Machine-learning estimates, not calculations

Calculations on a film of rhombohedral Bi(01-12) on tetragonal BaTe2(100) with surrogate r2SCAN+rVV10 (remark: this method failed a lab check: work of separation) yield a work of separation (WoS) of 0.48 J m⁻².
Calculations on a film of rhombohedral HgIn(10-14) on cubic CdSe(100) with surrogate r2SCAN+rVV10 (remark: this method failed a lab check: work of separation) yield a work of separation (WoS) of 0.8 J m⁻².
With surrogate r2SCAN+rVV10, we obtain for a film of cubic TbHg(100) on cubic AuZn(110) a work of separation (WoS) of 2.53 J m⁻².
With surrogate r2SCAN+rVV10, we obtain for P-3m1 Ti2O(0001) on Cmcm HfSi2(010) a work of separation (WoS) of 5.09 J m⁻².
Calculations on the Mo(110)–CoSi2(111) (fluorite type) interface with surrogate r2SCAN+rVV10 (remark: this method has passed no lab check, and failed one on pairs that react) yield an interfacial cleavage energy of 4.36 J m⁻².
With surrogate r2SCAN+rVV10, we obtain for a film of cubic BaS(100) on orthorhombic GeSe(100) a work of separation (WoS) of 0.49 J m⁻².
With surrogate r2SCAN+rVV10, we obtain for the V(110)–Mo2C(110) (ζ-Fe2N type) interface (remark: this method has passed no lab check, and failed one on pairs that react) an interfacial cleavage energy of 5.04 J m⁻².
Calculations on a film of tetragonal TiAlN2(110) [rock salt (100)] on cubic InAs(100) with surrogate r2SCAN+rVV10 (remark: this method failed a lab check: work of separation) yield a work of separation (WoS) of 1.3 J m⁻².
Calculations on Pm-3m MgAu(110) on I4/mmm Ba2PbO4(110) with surrogate r2SCAN+rVV10 (remark: this method failed a lab check: work of separation) yield a work of separation (WoS) of 2.01 J m⁻².
With surrogate r2SCAN+rVV10, we obtain for a film of cubic InAs(100) on zircon-type ZrSiO4(110) a work of separation (WoS) of 0.46 J m⁻².
Calculations on the Ca(001)–Sn-terminated Ti2SnC(0001) (211 MAX type) interface with surrogate r2SCAN+rVV10 (remark: this method has passed no lab check, and failed one on pairs that react) yield an interfacial cleavage energy of 2.17 J m⁻².
With surrogate r2SCAN+rVV10, we obtain for a film of delafossite PtCoO2(0001) on cubic LaRu2(111) a work of separation (WoS) of 4.7 J m⁻².
Calculations on a film of tetragonal Zr2Ni(101) on orthorhombic LiC(101) with surrogate r2SCAN+rVV10 (remark: this method failed a lab check: work of separation) yield a work of separation (WoS) of 1.91 J m⁻².
Calculations on a film of monoclinic ScNbO4(110) on HfO2(010) (Pbca) with surrogate r2SCAN+rVV10 yield a work of separation (WoS) of 1.86 J m⁻².
Calculations on a film of hexagonal AuSn(10-10) on antifluorite Rh2P(111) with surrogate r2SCAN+rVV10 yield a work of separation (WoS) of 1.92 J m⁻².
Calculations on P-421c Pd4S(100) on I41/amd TiO2(101) with surrogate r2SCAN+rVV10 (remark: this method failed a lab check: work of separation) yield a work of separation (WoS) of 1.07 J m⁻².